Estimated by a model fitted to DFT

formula & space group & system & functional & result \\
\hline
monoclinic HfO2 & - & first-neighbour pair formed by Ti substituting for Hf and Br occupying one O site & estimated HSE06 & association energy for Br_O(+3) + Ti_Hf(0) → Br_O–Ti_Hf(+3) 0.74 eV \\
wurtzite ZnO & - & complex of an Al_Zn substitution and Zr substituting for Zn & surrogate HSE06 & neutral-state association energy -0.87 eV \\
3C-SiC & - & Be at a site normally held by Si paired with Cu at an interstitial site at nearest-neighbour distance & ML-estimated HSE06 & defect-pair binding energy for Be_Si(-2) + Cu_i(+1) → Be_Si–Cu_i(-1) 2.32 eV \\
wurtzite GaN & P63mc & substitutional Mn on the Ga site with the Mn-on-Ga substitution as its nearest neighbour & ML-predicted HSE06 & binding energy of the pair in charge state +1 0.55 eV \\
SiGe, ordered as zinc blende (the real alloy is random) & - & Nb-on-Ge substitution directly beside one Al atom in place of a host Si atom & ML-HSE06 & binding energy (positive if they attract) (Fermi level at the valence band's top) 0.58 eV \\
hafnon, HfSiO4 & - & molybdenum on the silicon site paired with a vacancy on the silicon site & ML-HSE06 & fixed-charge binding energy for Mo_Si(+1) + v_Si(-4) → Mo_Si–v_Si(-3) 1.61 eV \\
w-AlN & - & nearest-neighbour pair of substitutional Zn on the Al site and Si occupying one N site & surrogate HSE06 & binding energy (positive if they attract) (Si_N(+2) + Zn_Al(0) → Si_N–Zn_Al(+2)) 2.99 eV \\
2H-MoS2 & - & In substituting for Mo paired with Ta substituting for Mo at nearest-neighbour distance & ML-estimated HSE06 & binding energy (positive if they attract) (In_Mo(-1) + Ta_Mo(-1) + h⁺ → In_Mo–Ta_Mo(-1)) -0.13 eV \\
alpha-quartz SiO2 & P3221 & interstitial Li next to interstitial N & surrogate HSE06 & reaction energy gain for Li_i(+1) + N_i(+1) → Li_i–N_i(+2) -1.13 eV \\
bixbyite In2O3 & - & Mg replacing an In atom beside Be substituting for In & ML-HSE06 & neutral binding energy 0.93 eV \\
silicon & - & Mg on Si's site next to interstitial Si & estimated HSE06 & stabilization energy of the pair in Mg_Si(-1) + Si_i(+2) → Mg_Si–Si_i(+1) 3.33 eV \\
zinc-blende GaAs & - & Si on the As sublattice and Al substituting for Ga on neighbouring sites & surrogate HSE06 & Fermi-level-dependent binding energy at mid-gap -0.1 eV \\